europium monosilicide (No. 63) | ML-r²SCAN | elastic stiffness constant C66 38 GPa